Estimated by a model fitted to DFT

Compound	Space group	Case	Method	Result
monoclinic HfO2	P21/c	Fe_Hf-Nb_Hf complex	surrogate HSE06	binding energy (positive if they attract) (Fermi level at the conduction band's bottom) -0.33 eV
Hf0.5Zr0.5O2 in hafnia's polar orthorhombic form, with Hf and Zr in alternate (001) planes	-	single Re atom replacing Zr and N on the O sublattice side by side	estimated HSE06	fixed-charge binding energy (q = -1) 0.23 eV
α-quartz SiO2	-	C on O's site next to K on Si's site	ML-predicted HSE06	neutral binding energy 6.53 eV
tungstenite (WS2)	P63/mmc	complex of K replacing a W atom and O substituting for S	ML-HSE06	binding energy (positive if they attract) (between neutral defects) 1.37 eV
monoclinic ZrO2	-	aluminum atom occupying a zirconium site next to an extra, interstitial chlorine atom	ML-HSE06	charge-conserving binding energy for Al_Zr(-1) + Cl_i(0) → Al_Zr–Cl_i(-1) 0.9 eV
rutile SnO2	P42/mnm	complex of Ga on the Sn sublattice and Mo on the Sn sublattice at nearest-neighbour separation	ML-predicted HSE06	binding energy for Ga_Sn(-1) + Mo_Sn(+2) → Ga_Sn–Mo_Sn(+1) 1.07 eV
anatase TiO2	-	F at an interstitial site in the first coordination shell of Zn at a site normally held by Ti	ML-estimated HSE06	complex binding energy, Zn_Ti(0) + F_i(0) → Zn_Ti–F_i(0) 0.76 eV
bixbyite In2O3	-	Hf on In's site next to Li on In's site	surrogate HSE06	binding energy (positive if they attract) (between neutral defects) 2.27 eV
4H-SiC	-	complex of O substituting for C and Bi on the Si sublattice at nearest-neighbour separation	ML-HSE06	binding energy of the complex formed via Bi_Si(-1) + O_C(+1) → Bi_Si–O_C(0) 2.29 eV
zinc-blende GaP	F-43m	F in place of one P atom beside Ca in place of one Ga atom	surrogate HSE06	binding energy (positive if they attract) (Fermi level at mid-gap) 1.79 eV
α-Al2O3	-	interstitial Na atom next to La at a site normally held by Al	ML-predicted HSE06	neutral complex dissociation energy 0.44 eV
diamond-cubic Ge	-	O on Ge's site next to interstitial Li	ML-HSE06	neutral binding energy 1.18 eV
wurtzite AlN	-	first-neighbour pair formed by a single Li interstitial and the Sn-on-Al substitution	ML-predicted HSE06	binding energy (positive if they attract) (Fermi level at the valence band's top) -0.5 eV
zinc-blende ZnSe	-	F_Se-Zn_Se pair	ML-predicted HSE06	binding energy (positive if they attract) (Fermi level at the conduction band's bottom) 0.91 eV
cubic diamond (C)	-	Na_i defect and substitutional B on the C site on neighbouring sites	ML-predicted HSE06	binding energy (Fermi level at mid-gap) 1.25 eV
wurtzite GaN	-	nearest-neighbor pair of Ta in place of one Ga atom and Al in place of one Ga atom	ML-predicted HSE06	complex binding energy for total charge +2 0 eV